All values below are estimates from a machine-learned model of what the named method would give, not calculations or measurements. Some random noise has been added.

Within ML-estimated HSE06, the binding energy (energy released when two neutral defects form a neutral pair) for the Cu_Si substitutional defect immediately neighbouring F at a site normally held by Ge in SiGe (F-43m) comes to about 1.94 eV.
The short answer is that the ML-estimated HSE06 binding energy (separated minus paired, all defects neutral) for Hf substituting for Si and the Li_i defect in adjacent positions in the silicon lattice is about 0.65 eV.
We report the ML-estimated HSE06 binding energy (energy released when two neutral defects form a neutral pair) for SiGe (F-43m) containing Pd substituting for Si and one Be atom in place of a host Si atom as nearest neighbours as about 0.2 eV.
Applied to substitutional Ca on the Ge site adjacent to Fe on the Si sublattice in SiGe, ML-estimated HSE06 gives the defect binding energy (pair and separate parts all uncharged, positive means bound) as 1.48 eV.
Here the binding energy (cost of moving the two defects far apart, all species neutral) for Si containing a substitutional Sb atom and one Fe atom in an interstitial position as nearest neighbours is given by ML-estimated HSE06 as 0.0 eV.
What does ML-estimated HSE06 give for the pair dissociation energy (energy needed to split the neutral pair into isolated neutral defects) of a complex of a single Ti interstitial and interstitial Pd at nearest-neighbour separation in Si? 1.0 eV.
When a single Be2As2V defect in Si (Fd-3m) is treated with ML-estimated HSE06, the overall cluster binding energy (all species neutral, positive when more stable than the fully separated parts) is about 6.7 eV.
We consider vanadium at an interstitial site in the first coordination shell of an extra W atom between lattice sites in SiGe (F-43m) (remark: all defects neutral), for which the ML-estimated HSE06 binding energy is 0.4 eV.
Entry for a defect pair in SiGe with the B_i defect next to a single Bi atom replacing Ge: ML-estimated HSE06 neutral-pair binding energy = 0.7 eV.
The ML-estimated HSE06 binding energy for a single Se atom replacing Si and the Co_Si substitutional defect on neighbouring sites in silicon (remark: all defects neutral) is 2.2 eV.
Density functional theory with ML-estimated HSE06 puts the pair binding energy (energy of the isolated neutral defects minus that of the neutral pair) for a pair of adjacent defects in silicon comprising interstitial O and the W_Si substitutional defect at about 0.6 eV.
